Neural-network predictions for known or invented materials:

At the ML-r²SCAN+rVV10 with HSE06 band edges level, the bcc Nb(110)/L-Mg2NF(001) interface (remark: this method failed a lab check) shows an electron Schottky barrier of 1.1 eV. At the ML-r²SCAN+rVV10 with HSE06 band edges level, the fcc Au(111)/cubic CaSe(100) interface (remark: this method failed a lab check) shows an electron Schottky barrier of 1.4 eV. At the ML-r²SCAN+rVV10 with HSE06 band edges level, Pm-3m NbIr3(100) on C2/m AlNbO4(20-1) (remark: this method failed a lab check) shows an electron Schottky barrier of 1.5 eV. According to ML-r²SCAN+rVV10 with HSE06 band edges, the fcc Cu(100)/chalcopyrite MgGeP2(100) interface (remark: this method failed a lab check) has an electron Schottky barrier of 1.2 eV. According to ML-r²SCAN+rVV10 with HSE06 band edges, the rutile IrO2(110)/ε-GaSe(0001) interface (remark: this method failed a lab check) has an electron Schottky barrier of 1.6 eV. At the ML-r²SCAN+rVV10 with HSE06 band edges level, P213 CoSi(100) on R-3m NaRhO2(10-14) (remark: this method failed a lab check) shows an electron Schottky barrier of 1.8 eV. At the ML-r²SCAN+rVV10 with HSE06 band edges level, the tetragonal TaMoN(001)/tetragonal Ba2ZrO4(001) interface (remark: this method failed a lab check) shows an electron Schottky barrier of 0.4 eV. According to ML-r²SCAN+rVV10 with HSE06 band edges, the cubic NbO(110)/rhombohedral Sb2TeSe2(0001) interface (remark: this method failed a lab check) has an electron Schottky barrier of -0.4 eV. According to ML-r²SCAN+rVV10 with HSE06 band edges, P63mc MoN(11-20) on Pnma NdScO3(101) (remark: this method failed a lab check; 4f levels left out) has an electron Schottky barrier of 2.3 eV. According to ML-r²SCAN+rVV10 with HSE06 band edges, Fm-3m Ir2P(100) on Cm B4C(010) (remark: this method failed a lab check) has an electron Schottky barrier of 2.5 eV. At the ML-r²SCAN+rVV10 with HSE06 band edges level, the fluorite-type PtIn2(110)/cubic LiBr(100) interface (remark: this method failed a lab check) shows an electron Schottky barrier of 3.1 eV. According to ML-r²SCAN+rVV10 with HSE06 band edges, the tetragonal W5Si3(101)/monoclinic HfZrO4(10-2) [ferroelectric hafnia (210)] interface (remark: this method failed a lab check) has an electron Schottky barrier of 1.8 eV. According to ML-r²SCAN+rVV10 with HSE06 band edges, the α-Pt2Si(100)/skutterudite CoSb3(110) interface (remark: this method failed a lab check) has an electron Schottky barrier of 0.7 eV. At the ML-r²SCAN+rVV10 with HSE06 band edges level, the TaN(10-10) [P-6m2]/cubic SrTe(100) interface (remark: this method failed a lab check) shows an electron Schottky barrier of 2.1 eV. According to ML-r²SCAN+rVV10 with HSE06 band edges, the α-Ti3AlC2(0001)/rhombohedral GeTe(11-20) interface (remark: this method failed a lab check) has an electron Schottky barrier of 0.3 eV. At the ML-r²SCAN+rVV10 with HSE06 band edges level, the rhombohedral Sb(0001)/cubic Rb2SnCl6(111) interface (remark: this method failed a lab check) shows an electron Schottky barrier of 0.4 eV.